interface of GaSb0.5625As0.4375 with InP0.375As0.625 on a (110) GaSb substrate by ML-HSE06 with spin–orbit coupling (remark: this method failed a lab check) => electron barrier from the first layer into the second -0.24 eV
trigonal Ba1 F6 Si2 (space group P-31m) by ML-r2SCAN+U => mean electron effective mass 0.86 electron masses
triclinic Bi3 O7 Sb1 (space group P-1), H substitutional on O by ML-HSE (remark: further charges may be stable) => transition level above valence band (+1/0) 2.82 eV
rhombohedral Bi (space group R-3m), Hg as a dilute alloying solute by ML-r2SCAN+rVV10 => heat of solution from its element 0.56 eV